Surrogate-model predictions

| crystal | functional | remark | interfacial work of separation [J/m^2] |
|---|---|---|---|
| hexagonal Hf(10-10)/hexagonal Ti(10-10) junction | ML-predicted r²SCAN+rVV10 | - | 3.93 |
| hexagonal Re(0001)/cubic CsHgF<sub>3</sub>(110) junction | ML-predicted r²SCAN+rVV10 | this method failed a lab check: work of separation | 1.61 |
| cubic Ti<sub>3</sub>InN(100)/hexagonal YCo<sub>5</sub>(0001) junction | ML-predicted r²SCAN+rVV10 | - | 4.06 |
| orthorhombic RuB<sub>2</sub>(100)/cubic ZrB<sub>12</sub>(111) junction | ML-predicted r²SCAN+rVV10 | - | 4.68 |
| hexagonal TaSi<sub>2</sub>(0001)/trigonal Sb<sub>2</sub>Te(0001) junction | ML-predicted r²SCAN+rVV10 | - | 1.29 |
| Ti-terminated PbTiO<sub>3</sub>(100) (tetragonal perovskite type) covered by Zn(0001) | ML-predicted r²SCAN+rVV10 | this method failed a lab check: a work of adhesion's change between two substrates | 0.69 |
| cubic AuZn(111)/tetragonal ZrH<sub>2</sub>(101) junction | ML-predicted r²SCAN+rVV10 | - | 2.05 |
| Pm-3m YZn(110) on Fddd Ag2SO4(011) | ML-predicted r²SCAN+rVV10 | this method failed a lab check: work of separation | 2.61 |
| hexagonal Ti<sub>2</sub>AlN(0001)/cubic PdGa(100) junction | ML-predicted r²SCAN+rVV10 | - | 3.74 |
| cubic V<sub>3</sub>Sn(110)/orthorhombic Fe<sub>3</sub>Al<sub>2</sub>Si<sub>4</sub>(010) junction | ML-predicted r²SCAN+rVV10 | - | 4.9 |
| cubic AcH<sub>2</sub>(111)/TiSi<sub>2</sub>(010) (Cmcm) junction | ML-predicted r²SCAN+rVV10 | - | 2.1 |
| Im-3m K(111) on I4/mmm In(101) | ML-predicted r²SCAN+rVV10 | - | 0.75 |
| trigonal BaMg<sub>2</sub>P<sub>2</sub>(10-11)/hexagonal SrAgP(10-10) junction | ML-predicted r²SCAN+rVV10 | - | 0.83 |
| Fm-3m Cu(111) on Fd-3m HfW2(100) | ML-predicted r²SCAN+rVV10 | - | 3.84 |
| TaC(110) (rock salt type) covered by Y(0001) | ML-predicted r²SCAN+rVV10 | this method has passed no lab check, and failed one on pairs that react | 4.65 |
| Pnnm OsP2(101) on Amm2 BaTiO3(010) | ML-predicted r²SCAN+rVV10 | - | 1.2 |
| hexagonal Ti<sub>2</sub>InN(0001)/orthorhombic Mg<sub>2</sub>PN<sub>3</sub>(100) junction | ML-predicted r²SCAN+rVV10 | this method failed a lab check: work of separation | 1.55 |
| orthorhombic ScAlN<sub>2</sub>(100) [wurtzite (11-20)]/trigonal GeO<sub>2</sub>(10-10) junction | ML-predicted r²SCAN+rVV10 | - | 3.04 |
| rhombohedral ZnSnF<sub>6</sub>(01-12)/cubic CaS(100) junction | ML-predicted r²SCAN+rVV10 | - | 0.49 |
| orthorhombic Ta<sub>5</sub>B<sub>6</sub>(010)/tetragonal BaAu<sub>2</sub>O<sub>4</sub>(100) junction | ML-predicted r²SCAN+rVV10 | this method failed a lab check: work of separation | 4.9 |
| hexagonal ZrTe(10-10)/orthorhombic Ir<sub>2</sub>Si(100) junction | ML-predicted r²SCAN+rVV10 | - | 2 |
| CuAu(101) on Sn-ended Zr2SnC(0001) (211 MAX structure) | ML-predicted r²SCAN+rVV10 | this method has passed no lab check, and failed one on pairs that react | 2.25 |
| orthorhombic YGe(001)/hexagonal WN(0001) junction | ML-predicted r²SCAN+rVV10 | - | 3.44 |
| rhombohedral Bi(01-12)/cubic Pd(110) junction | ML-predicted r²SCAN+rVV10 | - | 2.6 |